Surrogate-model predictions

ML-estimated HSE06 gives P on Si's site next to interstitial Na in diamond cubic Si (Fd-3m) a complex binding energy for neutral defects (positive = bound) of 0.07 eV.

ML-estimated HSE06 predicts that boron replacing hafnium paired with magnesium replacing hafnium in monoclinic HfO2 (P2_1/c) (remark: shallow levels aren't counted) has a (0/-) CTL above the VBM of 1.11 eV.

estimated HSE06 predicts that cadmium replacing silicon paired with germanium replacing silicon in 4H-SiC (P6_3mc) has a complex binding energy for Cd_Si⁺ + Ge_Si⁰ -> (Cd_Si–Ge_Si)⁺ (positive = bound) of -0.09 eV.